Machine-learning estimates, not calculations

## alpha-quartz SiO2, Al_Si-O_i complex
ML-estimated HSE06 results
binding energy of the pair in charge state +1: 1.71 eV

## monoclinic HfO2, 1NN complex of an extra Be atom between lattice sites with interstitial Mn
ML-estimated HSE06 results
fixed-charge binding energy for Be_i(0) + Mn_i(-1) → Be_i–Mn_i(-1): 0.58 eV

## 3C-SiC, N-on-C substitution directly beside In on the Si sublattice
ML-estimated HSE06 results
equilibrium binding energy at mid-gap: 1.14 eV

## β-Ga2O3, nearest-neighbor pair of a Zn atom occupying a Ga site and Ge on the Ga site
surrogate HSE06 results
stabilization energy of the pair in Ge_Ga(+1) + Zn_Ga(+1) → Ge_Ga–Zn_Ga(+2): -0.19 eV

## BN (F-43m), Fe on B's site next to a vacancy of N
estimated HSE06 results
fixed-charge binding energy (q = +2): 2.16 eV

## α-Al2O3 (R-3c), interstitial H atom and the Cl interstitial on neighbouring sites
ML-HSE06 results
binding energy with the Fermi level at the conduction band's bottom: 0.16 eV